compound	space group	system	functional	lattice thermal diffusivity (D$_{lat}$) [mm²/s]
SiSe(SeH)	P21/c	at 300 K	ML-r2SCAN+U	1.1
trigonal Rb$_2$Na$_6$Mg$_2$H$_{20}$RuRh$_2$	P$\bar{3}$m1	temperature: 300 K	ML-r²SCAN	1.2
AgSb3O8	C2/c	at 300 K	ML-r²SCAN	1.1
CuBe2GaSe4	I-42m	at 300 K	ML-r²SCAN	9
cubic PuO$_2$	Fm$\bar{3}$m	temperature: 300 K	ML-r²SCAN	6
triclinic CaV$_2$W$_4$S$_{12}$	P$\bar{1}$	temperature: 300 K	ML-r2SCAN+rVV10	3.5
rhombohedral Ca$_2$Ti$_3$S$_{12}$	R$\bar{3}$m	temperature: 300 K	ML-r2SCAN+rVV10	1.1
orthorhombic Sr$_5$VN$_5$	Pbcm	temperature: 300 K	ML-r²SCAN	1.4